Estimates, from a fitted model

# ML-estimated energy of formation [eV/atom]; ML-estimated bulk modulus [GPa]; ML-estimated characteristic Debye temperature [kelvins]; ML-estimated melting point [K]
CaTm2O4: -3.8 120 410 2415
BaSb: -1.1 31 177 1451
HoV2: 0.01 90 202 1502
Ni2Se3O8: -1.0 57 372 1039
SrFe0.4Ni0.6O3: -2.0 130 423 1571
SrC3I14: 0.03 9 98.6 419
Rb2NaBiCl6 (Fm-3m, No. 225): -1.7 20 180 859
OBrN (R3m): 0.09 9 147 260
V4Pb (P63/mmc, No. 194): 0.02 140 339 1585
Si5Au (F-43m): 0.02 110 383 1070
Ce0.9Eu0.1O1.925: -3.8 190 437 2674
OSc: -3.2 170 666 2720
Cs8Pt3Pb4Br28: -1.2 12 108 781
Mg6GaAs5: -0.69 53 324 1523
rubidium lead trichloride: -1.6 20 150 728
RbNaHF3: -2.6 28 290 640
CeGe2O6: -2.5 140 467 1559
Ca2Mg17 (R-3m, No. 166): -0.06 34 390 894
Ca2CuF6: -3.4 79 465 1431
ErPt: -1.2 120 210 2210
Ca(GaH4)2 (P-3m1): -0.12 16 318 442
cobalt trichloride: -0.9 23 228 515
Hf3Nb: -0.06 110 153 1995
Cr2CH4O10: -1.3 22 310 494
SrCo0.95Mn0.05O2.5: -2.2 120 372 1694
Y15TmO24 (C2): -3.9 150 480 2561
TeMn2S4: -0.59 37 259 1042
TmIn5: -0.30 54 176 887
BaSiAs2: -0.77 48 233 1509
Zr0.9Y0.1O1.893: -3.8 180 552 2385
BOCl: -1.9 10 243 379
SbAgIr2: -0.04 180 223 1537